Properties predicted by machine learning (not first-principles results):

Calculations on melt-quenched amorphous 42.9In2O3-41.4ZnO-15.7SnO2 (mol%) with ML-r2SCAN (remark: a learned potential made the glass) yield a static dielectric constant of 15.4.